Throughout this document, values are a machine-learned model's estimates of what the named functional would produce, not calculations or measurements. Some random noise has been added.

Within estimated HSE06, the binding energy for a pair of adjacent defects in Y2O3 (Ia-3) comprising the Mn-on-Y substitution and Bi substituting for O (remark: all defects neutral) comes to 2.05 eV.
Estimated HSE06 predicts the complex binding energy (sum of the two neutral formation energies minus that of the neutral pair) for a defect pair in GaAs (F-43m) with an extra Pt atom between lattice sites next to an interstitial C atom to be 1.7 eV.
The estimated HSE06 complex binding energy (sum of the two neutral formation energies minus that of the neutral pair) for N occupying one O site next to a single F interstitial in BeO is 3.9 eV.
In estimated HSE06, the defect-pair binding energy (all species neutral, positive for attraction) associated with N occupying one O site next to C at a site normally held by Ge in GeO2 (P42/mnm) is about 1.1 eV.
With the estimated HSE06 functional, the neutral-pair binding energy for one Ti atom in an interstitial position directly beside the Hf_i defect in bulk 2H-MoS2 works out to about 0.93 eV.
Estimated binding energy (energy released when two neutral defects form a neutral pair) for a defect pair in ZnSe with S at a site normally held by Se next to an extra Mo atom between lattice sites (estimated HSE06): about 0.2 eV.
This section concerns 4H-SiC with substitutional Co on the Si site sitting right next to an interstitial Cr atom, whose binding energy (energy released when two neutral defects form a neutral pair) in estimated HSE06 is 3.9 eV.
For B on the In sublattice immediately neighbouring Re occupying one In site in bixbyite In2O3, estimated HSE06 gives the neutral-pair binding energy as 0.54 eV.
Checked the estimated HSE06 pair binding energy (energy of the isolated neutral defects minus that of the neutral pair) for the O-on-N substitution with H substituting for N as its nearest neighbour in wurtzite AlN and got 2.6 eV.
Estimated HSE06 puts the pair binding strength (energy by which the neutral pair lies below its separate neutral constituents) for one Mn atom adsorbed on the sheet in the first coordination shell of Br occupying one S site in monolayer WS2 at about 2.0 eV.
With estimated HSE06, the pair binding strength (energy by which the neutral pair lies below its separate neutral constituents) for the 1NN complex of Ti at a site normally held by Al with the Te-on-O substitution in θ-Al2O3 is 0.00 eV.
